Machine-learning estimates, not calculations

With ML-predicted r2SCAN+rVV10, we obtain for the cubic SrSe(100)/rhombohedral YOF(0001) interface a work of interfacial separation of 0.4 J/m^2.
With ML-predicted r2SCAN+rVV10, we obtain for the pyrite CuS2(110)/orthorhombic BiInO3(100) interface (remark: this method failed a lab check: work of separation) a work of interfacial separation of 1 J/m^2.
Calculations on the monoclinic Nb6C5(110)/cubic LaPd3(110) interface with ML-predicted r2SCAN+rVV10 yield a work of interfacial separation of 3.3 J/m^2.
With ML-predicted r2SCAN+rVV10, we obtain for Fm-3m Pt(100) on Fm-3m Co2MnSi(111) a work of interfacial separation of 5 J/m^2.
With ML-predicted r2SCAN+rVV10, we obtain for the cubic ScPd3(110)/hexagonal Re(10-11) interface a work of interfacial separation of 4.2 J/m^2.
With ML-predicted r2SCAN+rVV10, we obtain for P4/mmm TiAl(110) on P42/mnm RuO2(110) a work of interfacial separation of 5.1 J/m^2.
With ML-predicted r2SCAN+rVV10, we obtain for the Ru(0001)/BeO(10−10) interface (remark: this method failed a lab check: a work of adhesion's change between two substrates) a work of separation (WoS) of 0.9 J/m^2.
With ML-predicted r2SCAN+rVV10, we obtain for P63/mmc Ho(10-11) on P63/mmc Sm(0001) a work of interfacial separation of 2.3 J/m^2.
With ML-predicted r2SCAN+rVV10, we obtain for the CuAu(101)/MoSi2(110) interface (remark: this method has passed no lab check, and failed one on pairs that react) a work of separation (WoS) of 2.9 J/m^2.
With ML-predicted r2SCAN+rVV10, we obtain for the trigonal BaZnO2(10-12)/3R-CuCrO2(01-12) interface a work of interfacial separation of 1.5 J/m^2.
Calculations on Pm-3m LaCd(111) on P63/mmc MoS2(0001) with ML-predicted r2SCAN+rVV10 (remark: this method failed a lab check: work of separation) yield a work of interfacial separation of 1.3 J/m^2.
Calculations on the tetragonal TaMoN(001)/hexagonal LaSeF(10-12) interface with ML-predicted r2SCAN+rVV10 (remark: this method failed a lab check: work of separation) yield a work of interfacial separation of 1 J/m^2.